Neural-network predictions.

Ir3 Ti2 V1 (space group #51) by ML-r2SCAN -> ω_p 3.3 eV
Au1 C2 V3 (space group #17) by ML-r2SCAN -> average linear thermal expansivity at T = 300 K 7 10⁻⁶/K
As3 Sb1 Se6 (space group #11) by ML-HSE06 -> electronic contribution to the dielectric constant 15
Ge1 O3 Zn1 (space group #161), Al atom occupying a Zn lattice site, at the chemical potential limit most favorable to the defect by ML-r2SCAN with HSE06 band edges (remark: further charges may be stable) -> ΔH_f (E_F = E_VBM + E_g/2) -0.9 eV
CuGa3As2Se2 (space group P-4m2), Mn on As's site by ML-r2SCAN with HSE06 band edges (remark: further charges may be stable) -> (0/-1) defect level above the top of the valence band 0.3 eV
Ba1 O3 Ti1 (space group #221), Ba interstitial migration, ion charge: 2, path: the easiest by ML-r2SCAN on a learned potential's paths -> migration energy 0.4 eV
a-Al2O3 with a NiAl metal gate by ML-r2SCAN (remark: a learned potential made the glass; this method failed a lab check) -> effective metal work function 3.9 eV
Ba7 F8 Rh2 Se6 (space group #12) by ML-r2SCAN -> incompressibility 53 GPa
O4 Pb1 Ra2 (space group #139), at T = 300 K by ML-r2SCAN -> isotope-pure lattice thermal conductivity (LTC) 2.8 W/mK
B4 Fe12 O12 Se11 Sn4(100) surface (space group #5) by ML-r2SCAN+U+rVV10 -> IP 5.2 eV
MoB contact on Si(001) by ML-r2SCAN with HSE06 band edges (remark: this method failed a lab check) -> electron Schottky barrier 0.6 eV
Al3 C3 Gd1 (space group #194) by ML-HSE06 (remark: without LO-TO splitting) -> top zone-centre optical mode 845 cm^-1